A fitted model's guesses for possibly hypothetical materials (not simulated directly).

| crystal | space group | system | method | remark | Ec − ε(0/−1) [eV] |
|---|---|---|---|---|---|
| Ag2B2O3Te | #5 | point defect V_{Ag} | ML-r2SCAN with HSE06 band edges | further charges may be stable | 1.8 |
| Ba2P2TeO9 | #2 | point defect N_{O} | ML-r2SCAN with HSE06 band edges | further charges may be stable | 3.6 |
| CaGeO3 | P-1 | interstitial Ge | ML-r2SCAN with HSE06 band edges | further charges may be stable | 0.9 |
| Ru3Cu2Ge3P6 | #217 | point defect S_{P} | ML-hybrid DFT (HSE06) | further charges may be stable | 0.1 |
| BaLu2S4 | #63 | point defect S_{Lu} | ML-hybrid DFT (HSE06) | further charges may be stable | 1.2 |
| NaSbS2 | P1 | Sb on S's site | ML-hybrid DFT (HSE06) | further charges may be stable | 1.1 |
| LaCuSe2 | P21/c | N on Se's site | ML-r2SCAN with HSE06 band edges | further charges may be stable | 1.7 |
| Rb2LiAl3F12 | R-3m | interstitial F | ML-r2SCAN with HSE06 band edges | further charges may be stable | 6.4 |
| hexagonal cesium cadmium bromide | - | point defect Se_{Br} | ML-hybrid DFT (HSE06) | further charges may be stable | 2.5 |
| BaMnSe2 | C2/m | Mn vacancy | ML-r2SCAN with HSE06 band edges | further charges may be stable | 1.7 |
| CaMgCdAs2 | #156 | point defect As_{i} | ML-r2SCAN with HSE06 band edges | further charges may be stable | 0.8 |
| BAs | F-43m | Zn on B's site | ML-DD-RSH-CAM | further charges may be stable | 1.8 |